Machine-learning estimates for materials that may not exist (not calculations).

| crystal | symmetry | theory | result |
|---|---|---|---|
| La2MgNbO6 | P21/c, No. 14 | ML-r2SCAN | E(VB) − E(VB−1) 0.002 eV |
| MgHfN2Te | P21/m | ML-r2SCAN shifted to the HSE06 gap | optical constant n at 589 nm 3.16 |